Surrogate-model predictions for known or invented materials (not first-principles results).

* Ba2Co6SiGe4 (P4/nmm): ML-DFT (r2SCAN) universal anisotropy 1.58
* As2Se3Si3 (Cmc21, No. 36): ML-DFT (r2SCAN) maximum d_33 over all directions 3.0 pC/N
* Au9Cu2La3 (Immm, No. 71): ML-DFT (r2SCAN) imaginary part of the interband dielectric function at 3 eV 9.6
* AuNb9Ru2 (P4/mmm, No. 123): ML-DFT (r2SCAN) unscreened Drude plasma frequency ħω_p 3.96 eV
* N4Zn2Zr5 (P63/mmc, No. 194): ML-DFT (r2SCAN) Young's modulus of elasticity 243 GPa
* Ni6MgAl5 (Cmmm): ML-DFT (r2SCAN) ω_p,min 6.22 eV
* AsCdPSn (Cc, No. 9): ML-DFT (r2SCAN) absolute value of the hydrostatic piezoelectric charge coefficient 0.39 pC/N
* La4Rh7Sb6 (Im-3m, No. 229): ML-DFT (r2SCAN) abs. cross section per particle volume (small sphere in water, 400–700 nm) 16.4 μm²/μm³
* BaO6Y2Zr (R3, No. 146): ML-DFT (r2SCAN) highest polar longitudinal optical phonon frequency 661 cm^-1
* CuRhSm (P4/nmm, No. 129): ML-DFT (r2SCAN) (remark: 4f moments left out) maximum local magnetic moment 0.188 μB
* Hf3Pt4Sb2 (P-62m, No. 189): ML-DFT (r2SCAN) imaginary part of the interband dielectric function at 0.5 eV 40.3
* As4Ca2Pd3Ta (P-4m2, No. 115): ML-DFT (r2SCAN) elastic constant C11 121 GPa
* AgAlZrO4 (I-4): ML-DFT (r2SCAN) largest shear component of the piezoelectric strain tensor 11.8 pC/N
* BaCrF5 (P212121): ML-r²SCAN+U linear pressure coefficient of E_g 14 meV/GPa
* Sn(100)/Ca-terminated CaZrO3(010) interface: ML-r²SCAN+rVV10 (remark: this method failed a lab check) adhesion work (no more than twice the surface energy of the metal) 0.71 J/m²
* CSi2Tc2Y (Pmma, No. 51): ML-DFT (r2SCAN) N(E_F) with SOC 0.430 per eV per atom